Machine-learning estimates for materials that may not exist (not simulated directly)

According to ML-r2SCAN+rVV10, SiO2(101) [P41212] grown on tetragonal SrS2(112) (remark: this method failed a lab check) has a work of separation of 1.86 J/m².
At the ML-r2SCAN+rVV10 level, P63/mmc Zr(10-10) on P4/mmm Ba2Nb5O9(001) (remark: this method failed a lab check) shows a work of separation of 2.56 J/m².
At the ML-r2SCAN+rVV10 level, cubic YB6(110) grown on cubic Al(111) (remark: this method failed a lab check) shows a work of separation of 2.16 J/m².
At the ML-r2SCAN+rVV10 level, I-4 Cu2ZnGeTe4(001) on Ima2 Sr2In2O5(100) (remark: this method failed a lab check) shows a work of separation of 1.77 J/m².